The following values are all machine-learning estimates of the named functional's results, rather than calculations or measurements. Some random noise has been added.

System: Ga on Si's site next to N on Ge's site in zinc-blende SiGe (F-43m, an ordered alloy); functional: ML-estimated HSE06; binding energy (positive if they attract) (between neutral defects): 1.7 eV.
Going by ML-estimated HSE06, the stepwise interstitial binding energy for the dopant-decorated vacancy InV in silicon-I after capturing an interstitial Zn atom (remark: all defects neutral) should be 4.0 eV.
In the ML-estimated HSE06 description of an interstitial Pt atom attached to the dopant-decorated vacancy Zn4V in Ge, the capture energy (drop in energy on adding one neutral interstitial to the neutral cluster) is 2.4 eV.
Note on a vacancy with one N on neighbouring lattice sites in diamond-cubic germanium with one Na atom in an interstitial position attached: interstitial detachment energy (cost of moving the added interstitial far from the cluster, all species neutral) with ML-estimated HSE06 is 2.3 eV.
At the ML-estimated HSE06 level, the total neutral-cluster binding energy for a cluster of three N and one S substituted next to a vacancy in elemental silicon-I is 10.8 eV.
Using ML-estimated HSE06, we find that the E_bind (neutral pair from neutral constituents, positive if bound) for Al on Si's site next to Zr on Ge's site in zinc-blende SiGe (F-43m, an ordered alloy) is about 0.33 eV.
